Machine-learning estimates for materials that may not exist (not first-principles results):

crystal  symmetry  functional  result
KHoSe₂  R3̄m  ML-r²SCAN  electronic contribution to the dielectric constant 5.03
Pb4BeSeS4  I4/m  ML-r²SCAN  electronic contribution to the dielectric constant from r2SCAN 10.6
Ca₄Nb₂O₉  P2₁/c  ML-HSE06  electronic contribution to the dielectric constant 4.01
Zn₃P₂S₆O  P3̄  ML-HSE06  electronic contribution to the dielectric constant 4.89
Ti₂Sn₃Se₁₀  Cmm2  ML-r²SCAN  electronic contribution to the dielectric constant 10.8
K₃Cu₂Pt₃AuS₉  P2₁/c  ML-r²SCAN  electronic contribution to the dielectric constant 7.39
ScGaBi₂WO₉  P2₁/c  ML-r²SCAN  electronic contribution to the dielectric constant 5.71
Zn₄Si₁₀O₂₃F₂  C2  ML-r²SCAN  electronic contribution to the dielectric constant from r2SCAN 2.32